Estimated by a model fitted to DFT

Crystal, Method, Remark, Work of separation [J/m²]
Pm-3m NiAl(110) on Pnnm CaBr2(010), surrogate r2SCAN+rVV10, this method failed a lab check: work of separation, 0.3
Fm-3m K2PdCl6(100) on I4/mmm OsAl2(001), surrogate r2SCAN+rVV10, -, 1.52